Surrogate-model predictions

We ran ML-r2SCAN+rVV10 on R-3m MoB2(01-12) on Pnma Ru2Si(100) and found that its separation work is 4.82 J/m^2.
When BiVO₄(010) (C2/c) on top of Sr₃BiN(100) (Pm-3m) is calculated with ML-r2SCAN+rVV10, the separation work is 1.59 J/m^2.
We ran ML-r2SCAN+rVV10 on ThN(111) (Fm-3m) on top of Ti₂O(0001) (P-3m1) and found that its separation work is 4.67 J/m^2.
We ran ML-r2SCAN+rVV10 on LaCd(111) (Pm-3m) on top of Rb₂Se(111) (Fm-3m) (remark: this method failed a lab check: work of separation) and found that its separation work is 0.86 J/m^2.
We ran ML-r2SCAN+rVV10 on R-3c Ti2O3(11-20) on I41md NbP(001) and found that its separation work is 2.98 J/m^2.
When Pnma Ni2Si(101) on Pmmn Cu3Sn(021) is calculated with ML-r2SCAN+rVV10, the separation work is 2.81 J/m^2.
We ran ML-r2SCAN+rVV10 on TiGe₂(111) (Fddd) on top of VB₂(10-11) (P6/mmm) and found that its separation work is 2.18 J/m^2.
When Pnma PdGe(101) on P4/mmm FePt(101) is calculated with ML-r2SCAN+rVV10, the separation work is 3.23 J/m^2.
We ran ML-r2SCAN+rVV10 on SrRuO₃(100) (Pnma) on top of Rb₃AuO(110) (Pm-3m) (remark: this method failed a lab check: work of separation) and found that its separation work is 1.87 J/m^2.
When Cmcm Hf3AlN(001) on P63/mmc Co(0001) is calculated with ML-r2SCAN+rVV10, the separation work is 3.91 J/m^2.
We ran ML-r2SCAN+rVV10 on Pnma CaTiO3(010) on Fd-3m Ge(100) and found that its separation work is 0.9 J/m^2.
When P63/mmc Hf(0001) on Pnma PrScO3(101) is calculated with ML-r2SCAN+rVV10 (remark: this method failed a lab check: work of separation), the separation work is 2.36 J/m^2.
We ran ML-r2SCAN+rVV10 on ZrSi(001) (Cmcm) on top of ZrGe(001) (Pnma) and found that its separation work is 2.22 J/m^2.
We ran ML-r2SCAN+rVV10 on Os(10-11) (P6₃/mmc) on top of Pd(100) (Fm-3m) and found that its separation work is 5.07 J/m^2.
We ran ML-r2SCAN+rVV10 on ScPt₃(100) (Pm-3m) on top of MgAl₂C₂(0001) (P-3m1) (remark: this method failed a lab check: work of separation) and found that its separation work is 3.19 J/m^2.
When TlBiTe₂(0001) (R-3m) on top of Nd₂O₂Te(103) (I4/mmm) is calculated with ML-r2SCAN+rVV10, the separation work is 0.37 J/m^2.
We ran ML-r2SCAN+rVV10 on I4/mmm TaNi2(112) on C2/m TaTe2(20-1) and found that its separation work is 1.68 J/m^2.
We ran ML-r2SCAN+rVV10 on P63mc MoN(11-20) on Pm-3n Cr3Si(111) and found that its separation work is 4.75 J/m^2.
When NbGa₃(001) (I4/mmm) on top of SrZrO₃(010) (Pnma) is calculated with ML-r2SCAN+rVV10 (remark: this method failed a lab check: work of separation), the separation work is 1.28 J/m^2.
When SrBi₂O₄(100) (C2/m) on top of Bi₂O₂Te(103) (I4/mmm) is calculated with ML-r2SCAN+rVV10, the separation work is 0.37 J/m^2.
We ran ML-r2SCAN+rVV10 on Ni₃P(110) (I-4) on top of Ni₅Ge₃(100) (C2) and found that its separation work is 3.07 J/m^2.
When Hf₅Al₃N(10-11) (P6₃/mcm) on top of RbYS₂(10-14) (R-3m) is calculated with ML-r2SCAN+rVV10 (remark: this method failed a lab check: work of separation), the separation work is 1.23 J/m^2.
We ran ML-r2SCAN+rVV10 on the interface between Sc(0001) and Sr-terminated SrZrO₃(010) (orthorhombic perovskite structure) (remark: this method failed a lab check: a work of adhesion's change between two substrates) and found that its ideal work of separation (W_sep) is 1.39 J/m^2.
When Mg(10-10) (P6₃/mmc) on top of La₂O₂Te(103) (I4/mmm) is calculated with ML-r2SCAN+rVV10 (remark: this method failed a lab check: work of separation), the separation work is 0.76 J/m^2.
When Fm-3m Pt(100) on I-4 ZnAl2Se4(001) is calculated with ML-r2SCAN+rVV10 (remark: this method failed a lab check: work of separation), the separation work is 1.98 J/m^2.
We ran ML-r2SCAN+rVV10 on TiRu(100) (Pm-3m) on top of La(111) (Fm-3m) and found that its separation work is 3.89 J/m^2.
When the interface between Os(0001) and Si-terminated W₅Si₃(110) (W5Si3 structure) is calculated with ML-r2SCAN+rVV10 (remark: this method has passed no lab check, and failed one on pairs that react), the ideal work of separation (W_sep) is 4.17 J/m^2.
When Fm-3m YB12(100) on Pm-3m TiIr3(110) is calculated with ML-r2SCAN+rVV10, the separation work is 4.9 J/m^2.
We ran ML-r2SCAN+rVV10 on PtSi(011) (Pnma) on top of LiCoO₂(10-14) (R-3m) (remark: this method failed a lab check: work of separation) and found that its separation work is 2.06 J/m^2.
When Pm-3m VTc(100) on Fd-3m LuIr2(111) is calculated with ML-r2SCAN+rVV10, the separation work is 5.19 J/m^2.
When CoGe₂(201) (Cmce) on top of LaCuO₃(10-14) (R-3c) is calculated with ML-r2SCAN+rVV10, the separation work is 2.09 J/m^2.
We ran ML-r2SCAN+rVV10 on Al(100) (Fm-3m) on top of NaTmS₂(10-14) (R-3m) (remark: this method failed a lab check: work of separation) and found that its separation work is 0.94 J/m^2.